{"compound": "AlFe2Tc6V4Zn", "space_group": "P4/nmm", "system": "(110) surface plane", "method": "ML-r2SCAN meta-GGA", "surface energy σ [J/m^2]": 2.71}